Estimates, from a fitted model

Columns: ML-estimated lattice constant a [angstroms]; ML-estimated Young's modulus E [GPa]; ML-estimated highest Raman-active frequency [cm-1]; ML-estimated formation enthalpy [eV/at.]; ML-estimated thermal conductivity [W/(m K)]
Cu2RuGe (F-43m), 5.943 180 258 -0.11 28.3
cubic Ag₂Eu₃Si₂Se₈ (I4̄3d), 9.96 49 368 -1.23 0.78
cubic Ba₈Cu₅.₈Si₆.₂Ge₃₃.₃₄Sn₀.₅₇ (Pm3̄n), 10.69 80 333 -0.32 8.4
tetragonal NiMnGeH (P4/nmm), 4.005 140 809 -0.17 11.5
TbSrSi (I4/mmm), 4.585 80 253 -0.62 3.13
cubic Ho₀.₅₆₁Mo₀.₃₆₆Ni₁.₉₇₃Al₀.₁ (Fd3̄m), 7.30 180 322 -0.33 12.8
hexagonal Ca₅P₁₂Tl₁₉ (P6̄2m), 6.42 48 280 -0.30 1.81
LaB2In (P63/mmc), 4.378 160 759 -0.46 25.8